Output of a DFT surrogate (not calculations)

Crystal; Symmetry; Functional; Result
Cs2TlZrCl6; P-1; ML-r2SCAN+U+rVV10; me* (DOS) 3.0 m_e
SnPd5Cu2; I4/mmm; ML-r²SCAN; magnetic moment per atom 0.000 μB per atom